Estimated by a model fitted to DFT

At the ML-estimated HSE06 level, the Cuᵢ-Nb_Hf complex in m-HfO₂ shows an association energy (n-type limit, EF = Ec, positive = bound) of 0.2 eV.
At the ML-predicted HSE06 level, the Mo_Ga-C_O complex in monoclinic Ga₂O₃ shows an association energy (C_O (q = -1) + Mo_Ga (q = 0) ⇌ (C_O–Mo_Ga) (q = -1), positive = bound) of 1.1 eV.